Machine-learning estimates, not calculations

Task: estimate the estimated r2SCAN+rVV10 result for a cubic PaIr3 (100)/tetragonal SrGa4 (101) junction.
Answer: work of separation 4.08 J/m²

Task: estimate the estimated r2SCAN+rVV10 result for BaO-terminated barium titanate (001) (cubic perovskite structure) covered by gold (001) (remark: this method failed a lab check: a work of adhesion's change between two substrates).
Answer: work of separation 0.76 J/m²

Q: What does estimated r2SCAN+rVV10 give for a cubic Ti3InN (111)/tetragonal Pd4Se (100) junction?
A: The work of separation is 4.59 J/m².

Q: What does estimated r2SCAN+rVV10 give for a tetragonal molybdenum dioxide (100)/cubic boron nitride (110) junction (remark: this method failed a lab check: work of separation)?
A: The work of separation is 0.65 J/m².